Estimates for ideal, clean interfaces

compound	functional	remark	interface separation energy [J/m^2]
SiTe2(0001) (P-3m1) grown on Rh(100) (Fm-3m)	estimated r²SCAN+rVV10	-	2.7
Fm-3m TbAs(100) on Fm-3m Pd(111)	estimated r²SCAN+rVV10	-	2.8
SrSb2O6(10-12) (P-31m) grown on CaWO4(001) (I4_1/a)	estimated r²SCAN+rVV10	-	1
P21/m TaSe3(10-2) on Pnma Sr3SiO(001)	estimated r²SCAN+rVV10	this method failed a lab check: work of separation	1.4